Machine-learning estimates for real and hypothetical materials (not first-principles results)

With ML-r2SCAN meta-GGA, we obtain for rhombohedral Cs2ThW3O12 in R-3m, No. 166 an α_V/3 at 300 K of 7 ppm/K.

Calculations on the In0.5Ga0.5As0.75Sb0.25/In0.625Al0.375As0.5Sb0.5 heterojunction grown on InP(110) with ML-HSE06 + SOC (remark: this method failed a lab check) yield a conduction band discontinuity ΔE_c (positive if higher in the second layer) of 0.4 eV.

With ML-r²SCAN+U, we obtain for Ca2YMn3O9 in Pnma a bulk elastic modulus of 183 GPa.

Calculations on rhombohedral Au6SnGe3Si6P12 in R3m, No. 160 with ML-r2SCAN meta-GGA yield a high-frequency relative permittivity of 16.